Machine-learning estimates, not calculations

[estimated r2SCAN+rVV10] P-3m1 Ti2O(0001) on P-3c1 Mg4Nb2O9(0001) (remark: this method failed a lab check: work of separation): work of separation (WoS) = 3.08 J m⁻²
[estimated r2SCAN+rVV10] cubic V3Sn(111) grown on anti-ThCr2Si2-type Gd2BiO2(101): work of separation (WoS) = 2.48 J m⁻²
[estimated r2SCAN+rVV10] monoclinic ZrTe3(001) grown on tetragonal Zr3Te(100): work of separation (WoS) = 2.12 J m⁻²
[estimated r2SCAN+rVV10] P4/mmm MnPt(110) on P21/m NbSe3(10-1): work of separation (WoS) = 1.26 J m⁻²
[estimated r2SCAN+rVV10] Pm-3m YPt3(100) on Imm2 Cu2GeTe3(010): work of separation (WoS) = 2.24 J m⁻²
[estimated r2SCAN+rVV10] trigonal PtSe2(0001) grown on fcc Rh(111): work of separation (WoS) = 1.86 J m⁻²
[estimated r2SCAN+rVV10] trigonal Ag2F(01-11) grown on orthorhombic PdF4(110) (remark: this method failed a lab check: work of separation): work of separation (WoS) = 1.39 J m⁻²
[estimated r2SCAN+rVV10] cubic Ge(100) grown on hexagonal MnTe(10-10): work of separation (WoS) = 0.94 J m⁻²
[estimated r2SCAN+rVV10] B2 TiRe(100) grown on MoSi2-type TaNi2(110): work of separation (WoS) = 5.35 J m⁻²
[estimated r2SCAN+rVV10] CsCl-type TbZn(110) grown on cubic FeNi3(100): work of separation (WoS) = 3.68 J m⁻²
[estimated r2SCAN+rVV10] α-Al(100) grown on tetragonal MgF2(110) (remark: this method failed a lab check: work of separation): work of separation (WoS) = 0.46 J m⁻²
[estimated r2SCAN+rVV10] α-Ta(110) grown on tetragonal CuAu(110): work of separation (WoS) = 4.3 J m⁻²
[estimated r2SCAN+rVV10] Pnma Nb2C(011) on Fdd2 Sr3P4(110) (remark: this method failed a lab check: work of separation): work of separation (WoS) = 2.15 J m⁻²
[estimated r2SCAN+rVV10] cubic FeNi3(111) grown on hexagonal WN(0001): work of separation (WoS) = 5.54 J m⁻²
[estimated r2SCAN+rVV10] cubic PbTiO3(110) grown on orthorhombic KNbO3(010): work of separation (WoS) = 2.46 J m⁻²
[estimated r2SCAN+rVV10] PbF2(111) (fluorite structure) with a Pb(111) overlayer (remark: this method failed a lab check: a work of adhesion's change between two substrates): interfacial cleavage energy = 0.41 J m⁻²
[estimated r2SCAN+rVV10] TiO2(101) (anatase structure) with an Al3Sc(111) overlayer (remark: this method failed a lab check: a work of adhesion's change between two substrates): interfacial cleavage energy = 1.32 J m⁻²
[estimated r2SCAN+rVV10] tetragonal CoPt(101) grown on TiO2(112) (I41/amd) (remark: this method failed a lab check: work of separation): work of separation (WoS) = 0.8 J m⁻²
[estimated r2SCAN+rVV10] hexagonal Mg(0001) grown on cubic VH2(111): work of separation (WoS) = 1.61 J m⁻²
[estimated r2SCAN+rVV10] hexagonal Pm(0001) grown on cubic MgAu(100): work of separation (WoS) = 2.63 J m⁻²
[estimated r2SCAN+rVV10] cubic LaPb3(110) grown on monoclinic Ba3As14(010) (remark: this method failed a lab check: work of separation): work of separation (WoS) = 0.86 J m⁻²
[estimated r2SCAN+rVV10] NaCl-type NdTe(100) grown on cubic BP(110) (remark: this method failed a lab check: work of separation): work of separation (WoS) = 1.34 J m⁻²
[estimated r2SCAN+rVV10] tetragonal TiAlN2(001) [rock salt (100)] grown on rhombohedral Sb2TeSe2(0001) (remark: this method failed a lab check: work of separation): work of separation (WoS) = 0.89 J m⁻²
[estimated r2SCAN+rVV10] P63/mmc VP(10-10) on F-43m AlSb(110) (remark: this method failed a lab check: work of separation): work of separation (WoS) = 1.41 J m⁻²
[estimated r2SCAN+rVV10] C40 TaGe2(10-11) grown on cubic PdCu3(100): work of separation (WoS) = 3.11 J m⁻²
[estimated r2SCAN+rVV10] tetragonal Nb4N5(100) grown on γ′-Cu3Al(001): work of separation (WoS) = 2.06 J m⁻²
[estimated r2SCAN+rVV10] cubic ScS(100) grown on cubic TiRu(111): work of separation (WoS) = 2.79 J m⁻²
[estimated r2SCAN+rVV10] tetragonal CuAu(001) grown on cubic CsPbCl3(100) (remark: this method failed a lab check: work of separation): work of separation (WoS) = 0.84 J m⁻²
[estimated r2SCAN+rVV10] cubic HfW2(100) grown on hexagonal Ru7B3(0001): work of separation (WoS) = 5.57 J m⁻²
[estimated r2SCAN+rVV10] B2 HoMg(100) grown on tetragonal TaO2(110): work of separation (WoS) = 3.13 J m⁻²
[estimated r2SCAN+rVV10] NaCl-type LuN(100) grown on orthorhombic Y3TaO7(010): work of separation (WoS) = 0.76 J m⁻²
[estimated r2SCAN+rVV10] face-centered cubic Ag(110) grown on fcc Cu(110): work of separation (WoS) = 2.36 J m⁻²